Neither calculated nor measured, every value below is a machine-learned model's estimate of what the named method would find. Some random noise has been added.

The table lists the ML-estimated HSE06 total binding energy for a cluster of one Sn and three Al substituted next to a vacancy in Ge (Fd-3m) (remark: all defects neutral) as 1.89 eV.
What does ML-estimated r2SCAN give for the segregation energy (best interface site versus semiconductor bulk, negative values favour pile-up) of Se occupying one Ge site at the buried interface of Ta5Si3 (relaxed from COD 1528331)-covered Ge(001) (remark: an idealized interface)? about -2.43 eV.
The defect-defect binding energy obtained with ML-estimated HSE06 for N on the C sublattice and Ni substituting for C on neighbouring sites in diamond (remark: all defects neutral) is about 4.6 eV.
Within the ML-estimated r2SCAN+rVV10 approximation, the relaxed work of separation for Ca(111) on Al-ended 211 MAX-type Ti2AlC(0001) with 3.1e14 H atoms per square centimetre where the two meet (remark: this method has passed no lab check, and failed one on pairs that react) takes the value 1.6 J/m2.
Checked the ML-estimated r2SCAN segregation energy (energy change on moving the dopant from inside the semiconductor to its most stable interface site) for substitutional S at the junction of Sc2Pt and Si(111) (remark: an idealized interface) and got -1.9 eV.
